Compound & Symmetry & System & Method & Remark & Result \\
\hline
CaBiO2Cl & P21/m & - & ML-r²SCAN & without LO-TO splitting & highest-frequency Γ mode without LO–TO splitting 575 1/cm \\
In0.375Ga0.625As0.5625Sb0.4375/InSb heterojunction grown on InSb(001) & - & - & ML-HSE06 with spin–orbit coupling & this method failed a lab check & band offset VBM(In0.375Ga0.625As0.5625Sb0.4375) − VBM(InSb) 0.14 eV \\
amorphous SiO2/HfO2 with an oxide layer of 75% Eu and 25% Tl & - & - & ML-r²SCAN & a learned potential made the glass; this method failed a lab check; the HfO2 is largely crystalline & ΔVt -0.618 V \\
Al2ZrO5 & Cmcm & - & ML-evGW0 & - & estimated band gap 7.53 eV \\
face-centered cubic Pd & - & silicon dissolved at low concentration & ML-r²SCAN & - & solution energy referenced to the solute's elemental chemical potential -1.83 eV \\
Mg3Cu4Si6BiO21 & Pnnm & neutral Si vacancy, Si-rich & ML-r²SCAN & - & formation enthalpy 11.41 eV \\
YF3(111) (β-YF3 type) with a NiAl(110) overlayer & - & - & ML-r2SCAN+rVV10 with HSE06 band edges & - & n-SBH 3.73 eV \\
crystalline HfMoC2 on top of HfO2 & - & - & ML-r²SCAN & a learned potential made the glass & unrelaxed interfacial separation energy per unit area 1.99 J/m^2 \\
Y4Al2O (yttrium aluminum oxide) & I4/mmm & - & ML-GGA-PBEsol & - & electrical resistivity at 300 K 97 uOhm cm \\
Y-Mg-Ru compound Y2MgRu3 & P63/mmc & - & ML-r²SCAN & - & ΔEf -0.23 eV/atom \\
SrGeTeO6 & P312 & neutral Vac_Ge defect, Ge-rich & ML-r²SCAN & - & formation enthalpy 10.74 eV \\
CaCrMoO7 (calcium chromium molybdenum oxide) & I222 & - & ML-r2SCAN+U & - & bulk modulus B0 50.0 GPa \\